Estimates, from a fitted model

Columns: ML-estimated band gap [eV]; ML-estimated formation enthalpy [eV per atom]; ML-estimated linear thermal expansion coefficient [10⁻⁶/K]; ML-estimated high-frequency dielectric constant
GaBiS3 (gallium bismuth sulfide) | 1.8 -0.60 11 7.6
Ag3As2GeNaS8 | 2.2 -0.36 15 6.2
La1.4Ho0.6PCdO6 | 4.5 -3.09 9 3.64
Gd2GeMgO6 | 5.8 -3.21 9 4.00
CdPt0.08Te0.92 (cadmium platinum telluride) | 1.3 -0.47 6.8 7.9
O10Te2Tl6Zn | 2.7 -1.06 18 5.3
Cs2K2AgI5 (cesium potassium silver iodide) | 4.1 -1.47 39 3.05
Be0.4CoSn0.6F6 | 3.4 -2.53 22 2.16
RbInTe2 (rubidium indium telluride) | 1.9 -0.81 26 6.2
Sr3MoO6 (strontium molybdenum oxide) | 2.8 -2.85 12 4.18
Li6Mg0.97Ca0.03Br8 (lithium magnesium calcium bromide) | 6.8 -1.82 52 3.07
AsBiMnO5 | 2.7 -1.63 9 3.90
PtBr2 | 1.9 -0.32 24 5.9
Cl4KSbSe | 2.5 -1.16 35 3.79
NaSnAsSe3.96S0.04 | 1.7 -0.52 23 7.2
LiLuTe2 (lithium lutetium telluride) | 1.9 -1.41 18 7.3
HfTaN3 (hafnium tantalum nitride) | 1.7 -1.47 6.1 10.0
CeEr3S6 | 1.5 -2.35 11 6.5
K0.17Rb0.83SnBr3 (potassium rubidium tin bromide) | 2.5 -1.32 33 3.97
Ge0.1Bi0.9S | 0.64 -0.33 16 16.3
CdGe2Li2Se6 | 2.3 -0.70 11 6.0
Zn2FeSe6Sb | 1.2 -0.47 11 8.7
AsI2NaO8 | 3.9 -0.83 26 3.68
CsEuLi3Tb2Te6 | 1.3 -1.49 19 6.3
Ni2FeSbO6 | 2.1 -1.53 9 4.82
Fe4Ti(SeO)4 | 0.52 -1.26 13 9.6
Sc0.9985Ce0.0015AlO3 | 6.5 -3.69 9 3.98
SbP3Pb0.9Te2.1S12 | 1.8 -0.27 17 6.6
KSb0.95Te2As0.05 | 0.56 -0.55 28 12.2
Mg0.37Cd0.63Se (magnesium cadmium selenide) | 2.6 -0.99 4.4 5.2
BaGeHgO4 | 3.3 -1.98 11 3.57
Ru0.7Si0.3O2 | 0.59 -1.63 6.6 12.3